Properties predicted by machine learning for real and hypothetical materials

ML-r2SCAN+rVV10 run on Ge1 Li2 Se3 (No. 36) finished: vibrational Helmholtz energy A_vib at 298 K = -17 meV/atom
ML-r²SCAN run on Ce1 O8 Th3 (No. 217) finished: vibrational Helmholtz energy A_vib at 298 K = 24 meV/atom
ML-r2SCAN+U run on Fe1 Mg2 O6 V1 (No. 146) finished: vibrational Helmholtz energy A_vib at 298 K = 54 meV/atom
ML-r²SCAN run on Ga1 O4 P1 (No. 62) finished: vibrational Helmholtz energy A_vib at 298 K = 75 meV/atom